Estimated by a model fitted to DFT

Calculations on the C-Hf pair (C_N–Hf_Ga) in wurtzite gallium nitride with estimated HSE06 hybrid DFT yield a binding energy (positive if bound) for C_N⁻ + Hf_Ga⁺ → (C_N–Hf_Ga)⁰ of 0.5 eV.
With ML-predicted HSE06 hybrid DFT, we obtain for the Cl-Na pair (Cl_O–Na_Mg) in rock salt magnesium oxide a binding energy (positive if bound) for EF at midgap of 0.65 eV.
With ML-predicted HSE06 hybrid DFT, we obtain for the Al-Ta pair (Al_Ga–Ta_Ga) in CuAu-I ordered In₀.₅Ga₀.₅As (an ordered alloy) a binding energy (positive if bound) for neutral defects of 0 eV.
Calculations on the Be-Fe pair (Be_In–Fe_In) in bixbyite indium oxide with ML-HSE06 hybrid DFT yield a binding energy (positive if bound) for neutral defects of 0.31 eV.
Calculations on the C-vacancy pair (C_O–V_Si) in low quartz (silica) with ML-estimated HSE06 hybrid DFT yield a binding energy (positive if bound) for C_O⁰ + V_Si⁻ → (C_O–V_Si)⁻ of 6.52 eV.
Calculations on the N-O pair (N_Si–Oᵢ) in 4H-silicon carbide with ML-estimated HSE06 hybrid DFT yield a binding energy (positive if bound) for N_Si⁺ + Oᵢ⁰ → (N_Si–Oᵢ)⁺ of 1.4 eV.
With estimated HSE06 hybrid DFT, we obtain for the Cu-C pair (Cu_Ga–Cᵢ) in zinc blende gallium arsenide a binding energy (positive if bound) for Cu_Ga²⁻ + Cᵢ⁰ → (Cu_Ga–Cᵢ)²⁻ of 0.47 eV.
Calculations on Cu on In's site next to O on P's site in zinc-blende InP (F-43m) with surrogate HSE06 hybrid DFT yield a binding energy (positive if bound) for Cu_In²⁻ + O_P⁺ → (Cu_In–O_P)⁻ of 1.19 eV.
With surrogate HSE06 hybrid DFT, we obtain for a defect pair of scandium on the boron site and zinc on the boron site in h-BN (P63/mmc) a binding energy (positive if bound) for Sc_B⁰ + Zn_B⁻ → (Sc_B–Zn_B)⁻ of 0.08 eV.
Calculations on the Si-Sn pair (Si_Hf–Sn_Hf) in HfSiO₄ (hafnium silicate) (I4₁/amd, No. 141) with surrogate HSE06 hybrid DFT yield a binding energy (positive if bound) for Si_Hf⁰ + Sn_Hf⁰ → (Si_Hf–Sn_Hf)⁰ of 0.12 eV.
Calculations on C on O's site next to interstitial Li in wurtzite ZnO (P63mc) with ML-estimated HSE06 hybrid DFT yield a binding energy (positive if bound) for C_O⁴⁺ + Liᵢ⁺ → (C_O–Liᵢ)⁵⁺ of -1.24 eV.
Calculations on Be on Zn's site next to S on O's site in InGaZnO4 (P2/m) (an ordered alloy) with ML-predicted HSE06 hybrid DFT yield a binding energy (positive if bound) for neutral defects of 0.32 eV.